Machine-learning estimates (not calculations):

ML-DFT (r2SCAN) predicts that the (001) facet of tetragonal Mn3Pt12Ag (P4/mmm) has an adsorption energy of H by r2SCAN of -0.48 eV. an ML model of the study of adsorption in HSE06 (starting from r2SCAN's structures) predicts that the (210) facet of cubic NaCu3VS4 (P-43m) has an adsorption energy of HCOO by HSE06 of -1.62 eV. ML-DFT (r2SCAN) predicts that the (100) facet of monoclinic Fe3Ti8 (P2_1/c) has an adsorption energy of S by r2SCAN of -3.78 eV. an ML model of the study of adsorption in HSE06 (starting from r2SCAN's structures) predicts that the (310) facet of orthorhombic Ba2NiUS5 (Cmc2_1) has an adsorption energy of H by HSE06 of -0.31 eV. an ML model of the study of adsorption in HSE06+D4 (starting from r2SCAN+rVV10's structures) gives the (100) facet of monoclinic SrGa4O7 (C2/c) an adsorption energy of S by HSE06+D4 of -0.01 eV. ML-RPBE predicts that the (301) facet of tetragonal Pd8O (I4/mmm) has an adsorption energy of H by RPBE of -0.53 eV. ML-RPBE predicts that the (301) surface of TiFe12 (I4/mmm) has an adsorption energy of OH by RPBE of -1.15 eV. an ML model of the study of adsorption in HSE06+D4 (starting from r2SCAN+rVV10's structures) gives the (102) facet of tetragonal Gd7Al3Si15Rh14 (I4/mmm) an adsorption energy of CO by HSE06+D4 of -1.88 eV. ML-DFT (r2SCAN) predicts that the (110) facet of cubic Th12Al6Cd (Im-3) has an adsorption energy of NH3 by r2SCAN of -0.99 eV. ML-RPBE predicts that the (0001) facet of trigonal CoNi2Sn6 (P-3m1) has an adsorption energy of CO by RPBE of -0.60 eV. ML-DFT (r2SCAN) gives the (210) facet of orthorhombic YB (Pnma) an adsorption energy of O by r2SCAN of -3.36 eV. ML-RPBE predicts that the (100) facet of orthorhombic NaV3O5(PO4)2 (Pna2_1) has an adsorption energy of CO by RPBE of -0.34 eV.